Estimated by a model fitted to DFT

hexagonal Ta3AlC2(0001) grown on fcc gold(111); ML-r2SCAN+rVV10; work of separation 4 J/m2
rhombohedral LiPb(10-11) grown on rhombohedral indium monoselenide (0001); ML-r2SCAN+rVV10 (remark: this method failed a lab check: work of separation); work of separation 0.6 J/m2
P63/mcm Hf5Si3(0001) on C2/m Ni3Sn4(20-1); ML-r2SCAN+rVV10; work of separation 3.4 J/m2
Im-3m W(111) on I-42d CaGeN2(001); ML-r2SCAN+rVV10 (remark: this method failed a lab check: work of separation); work of separation 3.5 J/m2
trigonal Co2AlSi2(0001) grown on tetragonal CuAu(001); ML-r2SCAN+rVV10; work of separation 3.4 J/m2
gallium(010)/C49-type titanium disilicide (010) interface; ML-r2SCAN+rVV10 (remark: this method has passed no lab check, and failed one on pairs that react); work of separation 2.2 J/m2
fcc thorium(100) grown on cubic PtAl(111); ML-r2SCAN+rVV10; work of separation 4 J/m2
CrB-type tantalum monoboride (001) grown on CrB-type nickel monoboride (010); ML-r2SCAN+rVV10; work of separation 4.1 J/m2
anti-ThCr2Si2-type Gd2BiO2(001) grown on bcc niobium(100); ML-r2SCAN+rVV10; work of separation 3.2 J/m2
Fm-3m LaH2(110) on P6/mmm BaAg5(0001); ML-r2SCAN+rVV10; work of separation 1.2 J/m2
ZrSi2-type hafnium digermanide (021) grown on D03 triiron silicide (110); ML-r2SCAN+rVV10; work of separation 2.8 J/m2
potassium(110)/aluminum phosphate (10−12) interface; ML-r2SCAN+rVV10 (remark: this method failed a lab check: a work of adhesion's change between two substrates); work of separation 0.5 J/m2
nickel(111)/PdCoO2(01−12) interface; ML-r2SCAN+rVV10 (remark: this method has passed no lab check, and failed one on pairs that react); work of separation 2.7 J/m2
cubic SrHg(110) grown on tetragonal copper(I) sulfide (100); ML-r2SCAN+rVV10 (remark: this method failed a lab check: work of separation); work of separation 1.9 J/m2
body-centered tetragonal indium(101) grown on monoclinic niobium diarsenide (001); ML-r2SCAN+rVV10; work of separation 2 J/m2
CsCl-type LiTl(110) grown on L21 Co2FeAl(110); ML-r2SCAN+rVV10; work of separation 2 J/m2
cubic HoTl(100) grown on trigonal tantalum hemicarbide (10-10); ML-r2SCAN+rVV10; work of separation 4.2 J/m2
monoclinic CuAl(001) grown on trigonal BaMg2As2(0001); ML-r2SCAN+rVV10 (remark: this method failed a lab check: work of separation); work of separation 1.6 J/m2
fluorite-type PtIn2(110) grown on hexagonal tungsten carbide (10-10); ML-r2SCAN+rVV10; work of separation 2.5 J/m2
Ti(0001) on Bi2O3(010) (bismite structure); ML-r2SCAN+rVV10 (remark: this method failed a lab check: a work of adhesion's change between two substrates); work of separation 3.6 J/m2
hexagonal aluminum diboride (0001) grown on hcp thallium(0001); ML-r2SCAN+rVV10; work of separation 1.1 J/m2
cubic lanthanum tristannide (111) grown on hexagonal Sc5Si3(0001); ML-r2SCAN+rVV10; work of separation 1.9 J/m2
orthorhombic zirconium digermanide (010) grown on PbFCl-type barium hydride chloride (101); ML-r2SCAN+rVV10 (remark: this method failed a lab check: work of separation); work of separation 1 J/m2
gold(111)/lithium phosphate (110) interface; ML-r2SCAN+rVV10 (remark: this method failed a lab check: a work of adhesion's change between two substrates); work of separation 0.5 J/m2
cubic calcium sulfide (100) grown on spinel zinc chromite (100); ML-r2SCAN+rVV10; work of separation 1.5 J/m2
hexagonal copper(II) sulfide (0001) grown on tetragonal lead titanate (100); ML-r2SCAN+rVV10 (remark: this method failed a lab check: work of separation); work of separation 0.9 J/m2
hexagonal tungsten mononitride (10-10) grown on trigonal CaCd2Sb2(0001); ML-r2SCAN+rVV10 (remark: this method failed a lab check: work of separation); work of separation 0.6 J/m2
copper(111)/molybdenum monocarbide (10−11) interface; ML-r2SCAN+rVV10 (remark: this method has passed no lab check, and failed one on pairs that react); work of separation 3.1 J/m2
tetragonal Ba3In2O6(001) grown on rhombohedral CuRhO2(10-11); ML-r2SCAN+rVV10; work of separation 0.8 J/m2
tetragonal pentamolybdenum trisilicide (100) grown on tetragonal hafnium dihydride (112); ML-r2SCAN+rVV10; work of separation 3.4 J/m2
rhombohedral ScAlCO(01-12) grown on monoclinic HgCdO2(11-1); ML-r2SCAN+rVV10; work of separation 1.7 J/m2
cubic LaRh2(110) grown on orthorhombic Gd3NbO7(100); ML-r2SCAN+rVV10 (remark: this method failed a lab check: work of separation); work of separation 2.4 J/m2